{"compound": "orthorhombic CsYbCoO3", "space_group": "Cmcm", "method": "ML-r²SCAN+U", "modulus of elasticity in shear [GPa]": 29}